CaIn2O2 (P21/c) by ML-DFT (r2SCAN) -> Young's modulus 73 GPa